Sb2Te2Se (0001) [R-3m] covered by TiRe (100) [Pm-3m] / ML-r2SCAN+rVV10 (remark: this method failed a lab check) / work of separation: 2.86 J/m²
Al2O3 (0001) [R-3c] covered by NiMnSb (111) [F-43m] / ML-r2SCAN+rVV10 (remark: this method failed a lab check) / work of separation: 1.66 J/m²
Nb2O5 (100) [C2/c] covered by GeO2 (100) [P42/mnm] / ML-r2SCAN+rVV10 (remark: this method failed a lab check) / work of separation: 1.33 J/m²
As2Se3 (010) [P21/c] covered by VTc (110) [Pm-3m] / ML-r2SCAN+rVV10 (remark: this method failed a lab check) / work of separation: 2.58 J/m²
CaZrO3 (100) [Pnma] covered by Xe (100) [Fm-3m] / ML-r2SCAN+rVV10 (remark: this method failed a lab check) / work of separation: 0.18 J/m²
InAs (111)A [F-43m] covered by TaB2 (10-11) [P6/mmm] / ML-r2SCAN+rVV10 (remark: this method failed a lab check) / work of separation: 1.34 J/m²
R-3m RbLuO2(10-14) on Fd-3m Ge(110), fit 4 / ML-r2SCAN+rVV10 (remark: this method failed a lab check) / work of separation: 0.69 J/m²
ZnWO4 (010) [P2/c] covered by SrO (100) [Fm-3m] / ML-r2SCAN+rVV10 (remark: this method failed a lab check) / work of separation: 0.88 J/m²
F-43m AlP(111)B on I222 Ag2BaSnS4(010) / ML-r2SCAN+rVV10 (remark: this method failed a lab check) / work of separation: 1.09 J/m²
Si (110) [Fd-3m] covered by AgAuF4 (100) [I4/mcm], fit 3 / ML-r2SCAN+rVV10 (remark: this method failed a lab check) / work of separation: 3.67 J/m²
AlInP2 (100) [P-4m2] [zincblende (110)] covered by Y3Ge4 (001) [Cmcm] / ML-r2SCAN+rVV10 (remark: this method failed a lab check) / work of separation: 1.43 J/m²
BaTe3 (001) [P-421m] covered by Mg (10-11) [P63/mmc] / ML-r2SCAN+rVV10 (remark: this method failed a lab check) / work of separation: 1.36 J/m²
AlF3 (01-12) [R-3c] covered by MoTe2 (0001) [P63/mmc] / ML-r2SCAN+rVV10 (remark: this method failed a lab check) / work of separation: 0.20 J/m²
Y3Ge5 (001) [Fdd2] covered by BaO (100) [Fm-3m] / ML-r2SCAN+rVV10 (remark: this method failed a lab check) / work of separation: 1.18 J/m²
AlN (11-20) [P63mc] covered by NaF (100) [Fm-3m] / ML-r2SCAN+rVV10 (remark: this method failed a lab check) / work of separation: 1.15 J/m²
CaIn2O4 (100) [Pnma] covered by ZrS2 (0001) [P-3m1] / ML-r2SCAN+rVV10 (remark: this method failed a lab check) / work of separation: 0.63 J/m²